Mg2Sc3AlGe6Ir4 (space group P1) / ML-r²SCAN, quasi-harmonic to first order / mean linear thermal expansion coefficient at 300 K from r2SCAN 9.4 10⁻⁶/K
NaTlBaO$_3$ (space group C2/c, no. 15) / ML-DFT (r2SCAN) / predicted VBM–CBM gap 1.53 eV
EuZnIn$_2$Si$_3$ (space group P3m1, no. 156), (10$\bar{1}$1) surface plane / ML-DFT (PBEsol) / E$_{vac}$ − E$_F$ 3.83 eV
CuCa$_2$GaSe$_4$ (space group I$\bar{4}$2m, no. 121), neutral Ca monovacancy (VCa), Ca-rich / ML-DFT (r2SCAN) / defect formation enthalpy ΔH$_f$ 4.78 eV